BaHgSiSe4 in Ama2 | ML-r2SCAN and r2SCAN+rVV10 | high-frequency dielectric constant ε∞ 5.99
amorphous Mg69Si26Al5 oxide | ML-DFT-r2SCAN (remark: a learned potential made the glass) | predicted band gap including tail states 3.92 eV
CuAu (101)/rock salt-type ZrC (001) interface | ML-r2SCAN+rVV10 (remark: this method failed a lab check) | work of separation (WoS) 2.21 J/m2
Ca3SnO4 in R3m, rhombohedral | ML-DFT-r2SCAN | G-modulus 38.2 GPa
Mg6Ni2Ge2Ir3Pd20 in P1 | ML-DFT-r2SCAN | ωp 2.60 eV
Li4GaF7 in F-43m, cubic | ML-DFT-r2SCAN | electron effective mass m* 0.73 m_0
NH4In(HPO3)2 in P63mc | ML-r2SCAN+rVV10 | electron effective mass m* 0.64 m_0
Cu2MgSiSe4 in I-42m, tetragonal | ML-DFT-r2SCAN | electron effective mass m* 0.169 m_0
Mn5Si3 on ZnS(001) | ML-r2SCAN with HSE06 band edges (remark: this method failed a lab check) | barrier height ΦBn 1.39 eV
Ag2SiZn in P4/mmm, neutral Si vacancy, Si-rich | ML-DFT-r2SCAN | E_form -0.21 eV
BaSrBeO3 in P21/c, monoclinic | ML-DFT-HSE06 | high-frequency dielectric constant ε∞ 3.32
ScZr3F15 in R-3c, at 300 K | ML-DFT-r2SCAN | isotopically pure lattice thermal conductivity 2.71 W m-1 K-1